Ni5Gd(21-31) (P6/mmm)
functional: ML-RPBE
energy of chlorine adsorption with the revised Perdew–Burke–Ernzerhof (RPBE) functional: -1.87 eV

Y4Ni3Zn (Pm), (100) surface
functional: ML-RPBE
energy of carbon adsorption with the revised Perdew–Burke–Ernzerhof (RPBE) functional: 1.90 eV